Estimates, from a fitted model

For each compound: ML-estimated band gap energy [eV]; ML-estimated heat of formation [eV atom⁻¹]
Ba$_3$Sn$_{0.36}$Bi$_{2.64}$Se$_8$ | 0.8, -1.18
Mg$_{0.95}$Sn$_{0.05}$O | 6.5, -3.02
Cd$_{0.23}$Zn$_{0.77}$O | 2.7, -1.67
PrFeS₀.₃O₂.₇ | 1.6, -2.65
LaP2TmO8 | 8.0, -3.41
Al$_{1.9}$Ga$_{0.1}$O$_3$ | 8.3, -3.42
Sn$_{0.93}$Ge$_{0.07}$Se | 0.8, -0.43
Ho$_2$NiS$_4$ | 1.2, -1.77